tetragonal InPPdSe3O3 [P42nm] | ML-r²SCAN | estimated band gap with spin-orbit coupling: 0.50 eV
rhombohedral HgBiAsPd2Se4 [R3m] | ML-HSE | estimated band gap with spin-orbit coupling: 0.02 eV
Y2NiAu3Al4 [C2] | ML-r²SCAN | estimated band gap with spin-orbit coupling: 0.00 eV
BaAlF5 [C2/c] | ML-HSE | estimated band gap with spin-orbit coupling: 9.09 eV